LaWSi (P63/mmc), (11-24) surface | ML-DFT-PBEsol | work function φ: 3.33 eV
Hf3Zn2Cu4Ge6 (Cmmm), (130) surface | ML-DFT-r2SCAN | work function φ: 4.41 eV